Q: What does ML-r²SCAN with HSE06 band edges give for Te on S's site in Mg20Te3SeS12O4 (I-4m2) (in the growth that favours it most) (remark: further charges may be stable)?
A: The energy of defect formation with the Fermi level at the gap centre is 0.11 eV.

Task: estimate the ML-r²SCAN with HSE06 band edges result for interstitial H in HgPbP14 (Pnma) (in the growth that favours it most) (remark: further charges may be stable).
Answer: energy of defect formation with the Fermi level at the gap centre 1.08 eV

Q: What does ML-r²SCAN with HSE06 band edges give for a native oxygen interstitial (O(i)) in yttrium orthotantalate (I41/a) (under the most favorable growth conditions for the defect) (remark: further charges may be stable)?
A: The energy of defect formation with the Fermi level at the gap centre is 1.78 eV.

Task: estimate the ML model of the study of a defect (r²SCAN, against HSE06's band edges, with one trapped carrier's self-interaction removed) result for substitutional iron on the cobalt site (Fe(Co)) in CoO3Zn2 (Imm2) (remark: further charges may be stable).
Answer: defect formation energy at mid-gap under the most favorable growth conditions -0.06 eV

Q: What does ML-r²SCAN with HSE06 band edges give for substitutional lanthanum on the barium site (La(Ba)) in tribarium tungstate (R-3) (under the most favorable growth conditions for the defect) (remark: further charges may be stable)?
A: The energy of defect formation with the Fermi level at the gap centre is -1.10 eV.

Task: estimate the ML model of the study of a defect (r²SCAN, against HSE06's band edges) result for interstitial sodium (Na(i)) in rhombohedral erbium oxide fluoride (remark: further charges may be stable).
Answer: defect formation energy at mid-gap under the most favorable growth conditions 0.67 eV

Q: What does ML-r²SCAN with HSE06 band edges give for Al on Ag's site in KAg2PSe4 (I-42m) (in the growth that favours it most) (remark: further charges may be stable)?
A: The energy of defect formation with the Fermi level at the gap centre is 2.18 eV.

Q: What does ML-r²SCAN with HSE06 band edges give for a vacancy on the sulfur sublattice (V(S)) in CaS3Sn2 (P-3m1) (under the most favorable growth conditions for the defect) (remark: further charges may be stable)?
A: The energy of defect formation with the Fermi level at the gap centre is 1.65 eV.

Task: estimate the ML-r²SCAN+rVV10 with HSE06 band edges result for In on Zn's site in Na2ZnSnSe4 (I-42m) (in the growth that favours it most) (remark: further charges may be stable).
Answer: energy of defect formation with the Fermi level at the gap centre 0.10 eV

Task: estimate the ML model of the study of a defect (r²SCAN+rVV10, against HSE06's band edges) result for interstitial carbon (C(i)) in Cd2Hg2MgS5 (I-4m2) (remark: further charges may be stable).
Answer: defect formation energy at mid-gap under the most favorable growth conditions 3.58 eV

Task: estimate the ML-r²SCAN with HSE06 band edges result for substitutional magnesium on the gallium site (Mg(Ga)) in Bi25GaO39 (P1) (under the most favorable growth conditions for the defect) (remark: further charges may be stable).
Answer: energy of defect formation with the Fermi level at the gap centre 0.41 eV

Task: estimate the ML-r²SCAN with HSE06 band edges result for interstitial hydrogen (H(i)) in Cu3Sb4Y3 (I-43d) (under the most favorable growth conditions for the defect) (remark: further charges may be stable).
Answer: energy of defect formation with the Fermi level at the gap centre 1.52 eV

Q: What does ML-r²SCAN with HSE06 band edges give for interstitial nickel (Ni(i)) in Mg2P2Zn (P3m1) (under the most favorable growth conditions for the defect) (remark: further charges may be stable)?
A: The energy of defect formation with the Fermi level at the gap centre is 1.41 eV.

Task: estimate the ML-r²SCAN+rVV10 with HSE06 band edges result for substitutional lithium on the cadmium site (Li(Cd)) in CdPSbSn (Cc) (under the most favorable growth conditions for the defect) (remark: further charges may be stable).
Answer: energy of defect formation with the Fermi level at the gap centre 0.70 eV

Q: What does ML-r²SCAN with HSE06 band edges give for F vacancy in Li3MgNiO2F3 (P4/nmm) (in the growth that favours it most) (remark: further charges may be stable)?
A: The energy of defect formation with the Fermi level at the gap centre is 1.31 eV.

Task: estimate the ML-r²SCAN with HSE06 band edges result for a vacancy on the sulfur sublattice (V(S)) in Ag2GaInS3Se (P1) (under the most favorable growth conditions for the defect) (remark: further charges may be stable).
Answer: energy of defect formation with the Fermi level at the gap centre 1.53 eV

Task: estimate the ML model of the study of a defect (r²SCAN, against HSE06's band edges) result for Fe on Lu's site in BaLu2O4 (Cmcm) (remark: further charges may be stable).
Answer: defect formation energy at mid-gap under the most favorable growth conditions 1.04 eV

Task: estimate the ML-r²SCAN+rVV10 with HSE06 band edges result for S vacancy in GeS2 (I-4) (in the growth that favours it most) (remark: further charges may be stable).
Answer: energy of defect formation with the Fermi level at the gap centre 1.04 eV

Q: What does ML-r²SCAN+rVV10 with HSE06 band edges give for interstitial Ce in Li2CeAs2 (P-3m1) (in the growth that favours it most) (remark: further charges may be stable)?
A: The energy of defect formation with the Fermi level at the gap centre is 1.52 eV.

Task: estimate the ML-r²SCAN+rVV10 with HSE06 band edges result for interstitial S in GaPSe2S2 (P1) (in the growth that favours it most) (remark: further charges may be stable).
Answer: energy of defect formation with the Fermi level at the gap centre 1.22 eV

Q: What does ML-r²SCAN+rVV10 with HSE06 band edges give for Se vacancy in GeSe (Pnma) (in the growth that favours it most) (remark: further charges may be stable)?
A: The energy of defect formation with the Fermi level at the gap centre is 1.90 eV.

Q: What does ML-r²SCAN with HSE06 band edges give for substitutional nitrogen on the selenium site (N(Se)) in Cu2MgS3SeSi (Cm) (under the most favorable growth conditions for the defect) (remark: further charges may be stable)?
A: The energy of defect formation with the Fermi level at the gap centre is 1.95 eV.

Q: What does ML-r²SCAN with HSE06 band edges give for substitutional chromium on the titanium site (Cr(Ti)) in Ca2O8Ti3 (R-3m) (under the most favorable growth conditions for the defect) (remark: further charges may be stable)?
A: The energy of defect formation with the Fermi level at the gap centre is 0.30 eV.

Task: estimate the ML-r²SCAN with HSE06 band edges result for a native sulfur interstitial (S(i)) in GeS3Sn (P21/c) (under the most favorable growth conditions for the defect) (remark: further charges may be stable).
Answer: energy of defect formation with the Fermi level at the gap centre 1.14 eV